VAs4 (Pmma) by ML-r2SCAN -> mean linear thermal expansion at 300 K 10 ppm/K
NpNb7N8 (Fm-3m) by ML-r2SCAN -> mean linear thermal expansion at 300 K 7 ppm/K
Ta3TiNb8C8 (Cm) by ML-r²SCAN, quasi-harmonic to first order -> mean linear thermal expansion at 300 K by r2SCAN 5 10⁻⁶/K
BSe (R-3m) by ML-r²SCAN, quasi-harmonic to first order -> mean linear thermal expansion at 300 K by r2SCAN 8 10⁻⁶/K
ZrPt3O8 (Pmn21) by ML-r²SCAN, quasi-harmonic to first order -> mean linear thermal expansion at 300 K by r2SCAN 3 10⁻⁶/K
Ir10Bi4O3 (I4/mmm) by ML-r²SCAN+rVV10, quasi-harmonic to first order -> mean linear thermal expansion at 300 K by r2SCAN 9 10⁻⁶/K
ZnGa2Sn3Ge12 (F-43m) by ML-r²SCAN, quasi-harmonic to first order -> mean linear thermal expansion at 300 K by r2SCAN 7 10⁻⁶/K
LaPtCuGe2 (P4/nmm) by ML-r²SCAN, quasi-harmonic to first order -> mean linear thermal expansion at 300 K by r2SCAN 13 10⁻⁶/K
Sr2Sn13Ir14Pt (P321) by ML-r²SCAN, quasi-harmonic to first order -> mean linear thermal expansion at 300 K by r2SCAN 8 10⁻⁶/K
CeZr3O8 (P1) by ML-r2SCAN -> mean linear thermal expansion at 300 K 8 ppm/K
Ca2SiSb (Pmn21) by ML-r²SCAN, quasi-harmonic to first order -> mean linear thermal expansion at 300 K by r2SCAN 15 10⁻⁶/K
Ta13In4Po2 (C2) by ML-r²SCAN+rVV10, quasi-harmonic to first order -> mean linear thermal expansion at 300 K by r2SCAN 8 10⁻⁶/K